According to ML-r2SCAN+U+rVV10, Br9Cl3F4Ni8 (P-3m1) has a hole mass of 1.86 m_e.
At the ML-r2SCAN+U level, Ga3MgO24Se6 (R3) shows a hole mass of 15.0 m_e.
According to ML-r²SCAN, Ba2O9Rb3S (P-1) has a hole mass of 12.5 m_e.
According to ML-r2SCAN+U+rVV10, ClFeS2Sb (P1) has a hole mass of 5.0 m_e.